Surrogate-model predictions for materials that may not exist.

According to ML-r2SCAN+rVV10, the (102) surface of MgZnInCu (P4/mmm) has a surface energy γ of 0.8 J/m2. According to ML-DFT-r2SCAN, Nb5Ni7(010) surface (Pmm2) has a surface energy γ of 2.5 J/m2. According to ML-DFT-r2SCAN, BaNb2N4(010) surface (Cc) has a surface energy γ of 1.4 J/m2. At the ML-DFT-r2SCAN level, Cs3In2GaTe6(103) surface (I-42d) shows a surface energy γ of 0.2 J/m2. According to ML-r2SCAN+rVV10, the (110) surface of SbFeTe3 (P21/c) has a surface energy γ of 0.2 J/m2. According to ML-DFT-r2SCAN, Ru3Pd(001) surface (P4/nmm) has a surface energy γ of 1.5 J/m2. At the ML-DFT-r2SCAN level, ordered Al1.5Ga2.5Zn5Ge(110) surface (Cmmm) shows a surface energy γ of 0.6 J/m2. According to ML-DFT-r2SCAN, the (103) surface of Ta6Rh5Pt (Immm) has a surface energy γ of 2.7 J/m2. At the ML-DFT-r2SCAN level, Na3LiZnTeO6(20-1) surface (C2) shows a surface energy γ of 0.8 J/m2. According to ML-DFT-r2SCAN, Sc10Ta4InSi6B24(01-15) surface (R-3m) has a surface energy γ of 2.4 J/m2. At the ML-DFT-r2SCAN level, Nb2Ru3Ge(20-23) surface (P6_3/mmc) shows a surface energy γ of 2.3 J/m2. At the ML-r2SCAN+U+rVV10 level, Mn13Ge2I24(0001) surface (P-3) shows a surface energy γ of 0.1 J/m2. At the ML-DFT-r2SCAN level, the (010) surface of Ti4VInGeAl (Pmmm) shows a surface energy γ of 1.7 J/m2. At the ML-DFT-r2SCAN level, Cu2TiO3(110) surface (Cmc2_1) shows a surface energy γ of 0.5 J/m2. According to ML-DFT-PBEsol, Zr2As3La(110) surface (P4mm) has a surface energy γ of 0.9 J/m2. At the ML-DFT-r2SCAN level, AgRh4O8(116) surface (Imm2) shows a surface energy γ of 1.1 J/m2.